| crystal | symmetry | theory | result |
|---|---|---|---|
| R3̄m RbErO₂(101̄4) deposited on P4̄m2 Si₃Ge(112) [diamond structure (110)] | - | ML-r²SCAN+rVV10 | interface dipole -3.70 eV |
| Li4TaNb3O12 | R3 | ML-r²SCAN shifted to the HSE06 gap | estimated absorption edge offset above Eg 0.112 eV |